compound & symmetry & functional & modulus of rigidity [GPa] \\
\hline
Li2Cd6Sb3P3O22 & P-1 & ML-r2SCAN meta-GGA & 44.9 \\
Ca2ZnPt2 & I4/mmm & ML-r2SCAN meta-GGA & 31.4 \\
intermetallic V6Ga2Al & P-1 & ML-r2SCAN meta-GGA & 74 \\
Al4Ga2Ge9N12 & P-3m1 & ML-DFT (PBEsol) & 74 \\
lithium yttrium silver selenide LiY2AgSe4 & P2/m & ML-r2SCAN meta-GGA & 24.7 \\
RbLaSi(CN2)4 & P-1 & ML-r2SCAN+rVV10 & 16.1 \\
Gd2Au5Al10Si2 & I4/mmm & ML-r2SCAN meta-GGA & 56 \\
SbS(PS4) & C2/c & ML-r2SCAN+rVV10 & 8.4 \\
intermetallic MgTaBe2 & Fm-3m & ML-r2SCAN meta-GGA & 69 \\
cesium magnesium antimonide CsMgSb & P4/nmm & ML-r2SCAN+rVV10 & 13.2 \\
intermetallic Y2AuZn3Ga4 & P-4m2 & ML-r2SCAN meta-GGA & 40.6 \\
intermetallic Dy4RhCd & F-43m & ML-r2SCAN meta-GGA & 28.8 \\
intermetallic Ba4NiCd & F-43m & ML-r2SCAN meta-GGA & 6.8 \\
intermetallic Mg4PdAu3 & R-3m & ML-r2SCAN meta-GGA & 34.9 \\
Na3La2(BO3)3 & Amm2 & ML-r2SCAN meta-GGA & 37.3 \\
intermetallic Ru2IrGa3 & P4/mmm & ML-r2SCAN meta-GGA & 102 \\